Provenance: each value below was estimated by a machine-learned model emulating the named method, and none was calculated or measured. Some random noise has been added.

Modelling the Bi-on-Si substitution at the interface between Ca and Si(100) (remark: an idealized interface) with estimated r2SCAN, one finds that the segregation energy (best interface site versus semiconductor bulk, negative values favour pile-up) is -2.86 eV.
As for interstitial manganese neighboring an indium dopant on a silicon site in zinc-blende SiC, the Eb for neutral pair from neutral constituents (positive means attraction) with estimated HSE06 comes out at 2.10 eV.
For the film-substrate work of separation (including relaxation, with the impurity remaining on the surface where it is more stable) of Sn(100) on Li2O(111) with 13.7 atoms of S per square nanometre trapped beneath the film (remark: not checked against measurements), estimated r2SCAN yields 0.1 J m-2.
Within the estimated r2SCAN approximation, the relaxed separation energy per unit area for Mg(0001) on NbC(001) with 12.7 atoms of Mn per square nanometre between them (remark: not checked against measurements) takes the value 2.9 J m-2.
Based on estimated HSE06, the capture energy (drop in energy on adding one neutral interstitial to the neutral cluster) for the complex formed when an extra Ta atom between lattice sites joins a vacancy whose nearest neighbours include three Be in diamond-cubic Ge (Fd-3m) is estimated at 2.35 eV.
In this work, the best-site segregation energy (interface minus semiconductor interior) for B substituting for Si at the plane of contact between HfO2 and Si(100) (remark: an idealized interface; a learned potential made the glass) at the estimated r2SCAN level is -0.2 eV.
Estimated HSE06 predicts the trapping energy (energy released when the neutral cluster binds one more neutral interstitial) for Hf at an interstitial site bound to a dopant-vacancy complex of composition Zn3V in diamond-cubic Ge (Fd-3m) to be about 2.3 eV.
The estimated HSE06 prediction for the interstitial detachment energy (cost of moving the added interstitial far from the cluster, all species neutral) of the defect in silicon-I made by adding one Cr atom in an interstitial position to a dopant-vacancy complex of composition C4V is 1.9 eV.
For the binding energy E_b (> 0 is attractive) for neutral pair from neutral constituents of a complex of a vanadium interstitial defect and a tungsten interstitial defect in 2H-molybdenum disulfide (P63/mmc), estimated HSE06 yields 1.0 eV.
The value we adopt for the estimated r2SCAN interfacial segregation energy of Sn on the Si sublattice where Nb3Au2 meets SiGe(110) (remark: an idealized interface) is about -0.30 eV.
What does estimated r²SCAN+rVV10 give for the relaxed film-substrate work of separation of the Sb(0001)/S-ended Ti2SC(0001) stack with 0.43 ML of Ti between the layers (remark: this method has passed no lab check, and failed one on pairs that react)? 1.1 J m-2.
For the interfacial work of separation for the RuAl(110)-on-W2C(111) interface carrying B at an areal density of 12.9 nm^-2 (remark: this method has passed no lab check, and failed one on pairs that react), the estimated r²SCAN+rVV10 value is 4.1 J m-2.
Estimated r2SCAN solute segregation energy (energy with the dopant at its preferred interface site less that with it in the semiconductor) for substitutional Ga on the Si site at the boundary between Si(110) and a film of TaC (remark: an idealized interface): -1.18 eV.
In this work, the relaxed interfacial work of separation for Sn(100) in contact with Li3PO4(110) across an interface containing 1.4e15 Si atoms per square centimetre (remark: this method failed a lab check: a work of adhesion's change between two substrates) at the estimated r²SCAN+rVV10 level is about 0.35 J m-2.
Within the estimated HSE06 approximation, the binding energy (isolated defects minus complex) for neutral defects for Au on Ge's site next to interstitial N in diamond-cubic Ge (Fd-3m) takes the value about 0.72 eV.
Entry for a ruthenium interstitial defect neighboring a gold interstitial defect in fluorite CaF2: estimated HSE06 E_bind (positive if bound) for neutral pair from neutral constituents = 3.88 eV.
